monoclinic Sn5P6 (#12), (001) face / ML-r2SCAN / surface energy per unit area 0.30 J m-2
monoclinic Th5Pd2 (#15), (20-1) face / ML-r2SCAN / surface energy per unit area 1.21 J m-2
monoclinic GeSe2 (#12), (111) face / ML-r²SCAN+rVV10 / surface energy per unit area 0.18 J m-2
NbGe5 (Cmcm), (010) surface / ML-r2SCAN / surface energy per unit area 0.70 J m-2
monoclinic LiCaMgSiN3 (#12), (131) face / ML-r²SCAN+rVV10 / surface energy per unit area 1.37 J m-2
orthorhombic Zr4SiGeO12 (#26), (010) face / ML-r2SCAN / surface energy per unit area 1.30 J m-2
tetragonal V4Ir5Al (#123), (110) face / ML-r2SCAN / surface energy per unit area 2.70 J m-2
Ca3Ga4Si2 (C2/m), (10-1) surface / ML-r2SCAN / surface energy per unit area 0.92 J m-2
hexagonal NbRe2N2 (#194), (10-11) face / ML-r²SCAN+rVV10 / surface energy per unit area 3.24 J m-2
cubic Co2NiIn (#225), (311) face / ML-r2SCAN / surface energy per unit area 1.55 J m-2
trigonal V2As3N (#164), (11-20) face / ML-PBEsol / surface energy per unit area 0.88 J m-2
triclinic Ba8SmY2MgN9 (#2), (110) face / ML-r2SCAN / surface energy per unit area 0.53 J m-2